ML-r²SCAN+rVV10 predicts that an Ir (111) coating on K-terminated KMgF₃ (001) (cubic perovskite structure) (remark: this method failed a lab check) has a reversible work per unit area to separate the interface into two free surfaces of 0.36 J m⁻². ML-r²SCAN+rVV10 gives a Sb (0001) coating on Ti₂N (111) (anti-rutile structure) (remark: this method failed a lab check) a reversible work per unit area to separate the interface into two free surfaces of 1.31 J m⁻². ML-r²SCAN+rVV10 gives a TiN (001) coating on BAs (110) (zinc blende structure) (remark: this method failed a lab check) a reversible work per unit area to separate the interface into two free surfaces of 1.16 J m⁻². ML-r²SCAN+rVV10 predicts that Cu3Au(111) on Hf-ended HfB2(0001) (aluminium diboride structure) (remark: this method failed a lab check) has a reversible work per unit area to separate the interface into two free surfaces of 4.16 J m⁻². ML-r²SCAN+rVV10 predicts that In(101) on TiSi2(111) (C49 structure) (remark: this method failed a lab check) has a reversible work per unit area to separate the interface into two free surfaces of 1.26 J m⁻². ML-r²SCAN+rVV10 predicts that a Mg (0001) coating on NbB (111) (CrB structure) (remark: this method failed a lab check) has a reversible work per unit area to separate the interface into two free surfaces of 2.39 J m⁻². ML-r²SCAN+rVV10 predicts that a Pd (111) coating on Ga-terminated Ti₂GaC (0001) (211 MAX structure) (remark: this method failed a lab check) has a reversible work per unit area to separate the interface into two free surfaces of 4.15 J m⁻². ML-r²SCAN+rVV10 predicts that Co(0001) on MgGa2O4(001) (spinel structure) (remark: this method failed a lab check) has a reversible work per unit area to separate the interface into two free surfaces of 1.04 J m⁻². ML-r²SCAN+rVV10 predicts that Sn(100) on Ta3N5(011) (pseudobrookite structure) (remark: this method failed a lab check) has a reversible work per unit area to separate the interface into two free surfaces of 0.77 J m⁻². ML-r²SCAN+rVV10 gives a Cu₃Au (111) coating on RuO₂ (101) (rutile structure) (remark: this method failed a lab check) a reversible work per unit area to separate the interface into two free surfaces of 1.75 J m⁻². ML-r²SCAN+rVV10 gives an Ir (111) coating on N-terminated MoN (11−20) (δ-MoN structure) (remark: this method failed a lab check) a reversible work per unit area to separate the interface into two free surfaces of 2.40 J m⁻². ML-r²SCAN+rVV10 predicts that Ir(001) on Sr-ended SrHfO3(101) (orthorhombic perovskite structure) (remark: this method failed a lab check) has a reversible work per unit area to separate the interface into two free surfaces of 1.51 J m⁻². ML-r²SCAN+rVV10 predicts that a Ca (111) coating on LiYF₄ (112) (scheelite structure) (remark: this method failed a lab check) has a reversible work per unit area to separate the interface into two free surfaces of 0.62 J m⁻². ML-r²SCAN+rVV10 gives Mg(0001) on YAlO3(100) (orthorhombic perovskite structure) (remark: this method failed a lab check) a reversible work per unit area to separate the interface into two free surfaces of 1.02 J m⁻². ML-r²SCAN+rVV10 gives Li(110) on MoSi2(110) (molybdenum disilicide structure) (remark: this method failed a lab check) a reversible work per unit area to separate the interface into two free surfaces of 2.09 J m⁻². ML-r²SCAN+rVV10 predicts that an Al₃Sc (111) coating on HfO₂ (101) (tetragonal zirconia structure) (remark: this method failed a lab check) has a reversible work per unit area to separate the interface into two free surfaces of 1.17 J m⁻². ML-r²SCAN+rVV10 gives a Re (0001) coating on Nb-terminated Nb₂AlC (0001) (211 MAX structure) (remark: this method failed a lab check) a reversible work per unit area to separate the interface into two free surfaces of 5.61 J m⁻². ML-r²SCAN+rVV10 gives a CuZn (110) coating on ZrSi (210) (FeB structure) (remark: this method failed a lab check) a reversible work per unit area to separate the interface into two free surfaces of 2.61 J m⁻². ML-r²SCAN+rVV10 gives a V (110) coating on MgGa₂O₄ (001) (spinel structure) (remark: this method failed a lab check) a reversible work per unit area to separate the interface into two free surfaces of 1.99 J m⁻². ML-r²SCAN+rVV10 gives a Sn (100) coating on LiCl (001) (rock salt structure) (remark: this method failed a lab check) a reversible work per unit area to separate the interface into two free surfaces of 0.25 J m⁻². ML-r²SCAN+rVV10 predicts that a Sr (111) coating on SiO₂ (0001) (quartz structure) (remark: this method failed a lab check) has a reversible work per unit area to separate the interface into two free surfaces of 0.22 J m⁻². ML-r²SCAN+rVV10 gives a Ni (001) coating on BN (0001) (layered boron nitride structure) (remark: this method failed a lab check) a reversible work per unit area to separate the interface into two free surfaces of 0.60 J m⁻². ML-r²SCAN+rVV10 predicts that a Co (0001) coating on MgO (110) (rock salt structure) (remark: this method failed a lab check) has a reversible work per unit area to separate the interface into two free surfaces of 2.00 J m⁻². ML-r²SCAN+rVV10 gives a Rh (001) coating on VSi₂ (11−21) (C40 structure) (remark: this method failed a lab check) a reversible work per unit area to separate the interface into two free surfaces of 5.18 J m⁻². ML-r²SCAN+rVV10 predicts that a Sr (111) coating on Pd₂Si (11−21) (Fe2P structure) (remark: this method failed a lab check) has a reversible work per unit area to separate the interface into two free surfaces of 2.21 J m⁻². ML-r²SCAN+rVV10 gives an In (101) coating on BaO-terminated BaTiO₃ (001) (cubic perovskite structure) (remark: this method failed a lab check) a reversible work per unit area to separate the interface into two free surfaces of 0.57 J m⁻². ML-r²SCAN+rVV10 gives a TiAl (101) coating on Ru-terminated RuSi (111) (caesium chloride structure) (remark: this method failed a lab check) a reversible work per unit area to separate the interface into two free surfaces of 3.63 J m⁻². ML-r²SCAN+rVV10 predicts that a Tl (0001) coating on Mo₂C (110) (ζ-Fe2N structure) (remark: this method failed a lab check) has a reversible work per unit area to separate the interface into two free surfaces of 2.05 J m⁻². ML-r²SCAN+rVV10 predicts that a CuZn (110) coating on WO₂ (111) (tugarinovite structure) (remark: this method failed a lab check) has a reversible work per unit area to separate the interface into two free surfaces of 1.40 J m⁻². ML-r²SCAN+rVV10 predicts that RuAl(110) on CaO(110) (rock salt structure) (remark: this method failed a lab check) has a reversible work per unit area to separate the interface into two free surfaces of 1.75 J m⁻². ML-r²SCAN+rVV10 gives a Zn (0001) coating on ZrN (110) (rock salt structure) (remark: this method failed a lab check) a reversible work per unit area to separate the interface into two free surfaces of 2.32 J m⁻². ML-r²SCAN+rVV10 gives an Ir (001) coating on Al-terminated Ti₃AlC₂ (0001) (312 MAX structure) (remark: this method failed a lab check) a reversible work per unit area to separate the interface into two free surfaces of 5.40 J m⁻².